# Learned estimates of DFT results for possibly hypothetical materials (not calculations)

When TiMgLi2O4 in C2/m, #12 is calculated with ML-r2SCAN+U shifted to the HSE06 gap, the Abbe value is 28.2.
We ran ML-r2SCAN shifted to the HSE06 gap on Sr10O(VO4)6 in P3 and found that its Abbe value is 28.1.
We ran ML-r2SCAN shifted to the HSE06 gap on CdLiCsF4 in I4mm, #107 and found that its Abbe value is 74.
When TiCd2Cl4F4 in Pn-3m is calculated with ML-r2SCAN+U+rVV10 shifted to the HSE06 gap, the Abbe value is 21.8.
When ordered Mg6.5Zn6.5H14N6O3 in P-1, #2 is calculated with ML-r2SCAN+rVV10 shifted to the HSE06 gap, the Abbe value is 22.5.
We ran ML-r2SCAN+rVV10 shifted to the HSE06 gap on Hf5Rb4O12 in P-3, #147 and found that its Abbe value is 47.1.
When Rh2MnO4 in Imma, #74 is calculated with ML-r2SCAN+U shifted to the HSE06 gap, the Abbe value is 8.2.
When AlSiNbO6 in P42nm is calculated with ML-r2SCAN shifted to the HSE06 gap, the Abbe value is 30.4.